Estimates, from a fitted model

For each compound: ML-estimated lattice parameter a [Å]; ML-estimated average atomic volume [Å³]; ML-estimated melting point [K]; ML-estimated shear modulus [GPa]; ML-estimated thermal conductivity [W/mK]
Mn5FePb3 (P63/mcm) 7.26 17.78 1100 32 4.1
Ca₅Si₁₂Rh₁₉ (P6̄2m) 7.13 15.23 2000 90 32
NdCdPO (P4/nmm) 4.104 19.25 1800 47 3.4
Ba₄As₆Ru₇ (Im3̄m) 4.338 21.7 1600 41 14
ZrBi₂ (Fd3̄m) 6.62 26.3 1400 38 11
Cd₆Co₁₆As₇ (Fm3̄m) 6.53 13.86 1200 53 6.5
SrAl₃Pd₂ (P6/mmm) 7.76 18.97 1500 49 31
SrGaFeO4 (P63) 6.194 14.45 1700 36 3.5
S₈Ag₅ (I4̄3m) 8.91 21.1 750 11 0.65
Si₃Pd (Im3̄) 7.63 16.21 1000 52 16
LiCo₀.₂₈Al₀.₇₂O₂ (R3̄m) 3.436 8.27 1700 100 5.1
Rb₅Y₃ (I4/m) 8.79 62.9 620 2.5 9
Rb4TeP2O10 (P42/nmc) 7.72 16.68 1200 19 1.3
CoPb (P63/mmc) 4.671 18.18 1100 50 12
Cu₂LiAlGe₂ (P4/nmm) 5.039 15.51 1000 42 51
LaH3(CO2)3 (R3m) 10.38 10.46 760 19 1.7
Se₂I (Pa3̄) 7.83 32.7 520 8 1.1
Mn3TeP2Fe3O14 (P321) 8.74 12.18 1300 38 2.1
Li₂Si₂Al (P4/mbm) 6.167 16.55 1100 41 6.6
SrV4Ni3O12 (Im-3) 7.81 9.84 1800 100 3.6
ordered Si₀.₂₅Sn₀.₇₅ (I4̄2m) 6.44 29.2 640 27 12
Ca0.33Mg0.67O (Fm-3m) 3.857 10.87 2500 100 12
Hf₄BPd₂ (Fd3̄m) 12.14 17.34 1800 61 6.4
DyNi₄As₁.₉₈P₀.₀₂ (P4₂/mnm) 7.67 14.08 1600 64 9